Estimated by a model fitted to DFT

Compound & Functional & Remark & Work of separation [J/m²] \\
\hline
cubic Sc$_3$InN(111)/rhombohedral PdCoO$_2$(0001) & ML-estimated r2SCAN+rVV10 & - & 5.56 \\
monoclinic niobium diantimonide (10$\bar{1}$)/fcc gold(100) & ML-estimated r2SCAN+rVV10 & - & 1.55 \\
B2 VTc(100)/cubic SrHg(100) & ML-estimated r2SCAN+rVV10 & - & 2.38 \\
cubic barium telluride (100)/orthorhombic scandium(III) sulfide (001) & ML-estimated r2SCAN+rVV10 & - & 0.8 \\
tetragonal ditungsten boride (101)/hexagonal neodymium(0001) & ML-estimated r2SCAN+rVV10 & - & 3.42 \\
CsCl-type TmTl(111)/trigonal Ti$_6$O(10$\bar{1}$0) & ML-estimated r2SCAN+rVV10 & - & 3.04 \\
monoclinic Ni$_3$Sn$_4$(100)/C15 YRh$_2$(100) & ML-estimated r2SCAN+rVV10 & - & 3.51 \\
rock-salt gadolinium antimonide (100)/orthorhombic lanthanum yttrium oxide (100) & ML-estimated r2SCAN+rVV10 & this method failed a lab check: work of separation & 1.28 \\
molybdenum disilicide-type tungsten disilicide (110) covered by thallium(0001) & ML-estimated r2SCAN+rVV10 & this method has passed no lab check, and failed one on pairs that react & 1.51 \\
Fd-3m HfMo2(111) on P-3m1 La2O3(0001) & ML-estimated r2SCAN+rVV10 & this method failed a lab check: work of separation & 1.88 \\
I4/mcm Hf2Ge(101) on Fm-3m NbC(100) & ML-estimated r2SCAN+rVV10 & - & 2.78 \\
valentinite-type antimony trioxide (100) covered by CuZn(110) & ML-estimated r2SCAN+rVV10 & this method failed a lab check: a work of adhesion's change between two substrates & 0.28 \\
P6/mmm LaCu2(10-11) on Pm-3m SrMg(100) & ML-estimated r2SCAN+rVV10 & - & 1.63 \\
Pt(111) on Ta2O5(110) (B-type pentoxide structure) & ML-estimated r2SCAN+rVV10 & this method failed a lab check: a work of adhesion's change between two substrates & 1.17 \\
hexagonal niobium diboride (0001)/rhombohedral alumina(01$\bar{1}$2) & ML-estimated r2SCAN+rVV10 & this method failed a lab check: work of separation & 2.3 \\
Pbcn Mo2C(010) on Im-3m Na(110) & ML-estimated r2SCAN+rVV10 & - & 1.74 \\